Q: What does ML-r2SCAN+rVV10 with HSE06 band edges give for the In(101)/rutile-type GeO₂(110) interface?
A: The Schottky barrier height for electrons is 0.42 eV.

Task: estimate the ML-r2SCAN+rVV10 result for ScNi₃P₂ (space group C2/m).
Answer: ΔHf -0.95 eV/atom

Q: What does ML-GGA-PBEsol give for Ba2Ac8HfHg2S9 (space group I4/mmm)?
A: The incompressibility is 63 GPa.

Task: estimate the ML-r²SCAN result for largely disordered ReCd deposited on a-HfO₂, with 7 O/nm² at the interface (remark: a learned potential made the glass; this method failed a lab check).
Answer: metal gate effective work function 4.87 eV